Estimates, from a fitted model

The ML-estimated highest zone-center phonon frequency of Na3BAs2 is 822 cm^-1 at ambient temperature.
Specification: ML-estimated highest phonon frequency of CuMg, 250 cm^-1